These calculated values have been blurred a little, so none is exact

Calculations on one Na atom in place of a host Zn atom immediately neighbouring H at an interstitial site in wurtzite ZnO with approximate HSE06 (remark: a level of Na_Zn may be missing) yield a neutral complex dissociation energy of 4.29 eV.

With approximate HSE06, we obtain for a complex of Ti on the Hf site and Y replacing a Hf atom in monoclinic HfO2 (P21/c) a binding energy for Ti_Hf(0) + Y_Hf(-1) → Ti_Hf–Y_Hf(-1) of 0.59 eV.

With approximate HSE06, we obtain for the nearest-neighbour configuration of the B_Si substitutional defect and B on the Si sublattice in silicon a binding energy of the neutral pair of -0.29 eV.

With approximate HSE06, we obtain for a nearest-neighbor pair of silicon substituting for gallium and a Mg_Ga substitution in monoclinic Ga2O3 a binding energy with the Fermi level at the host's own trapped hole's level of -0.01 eV.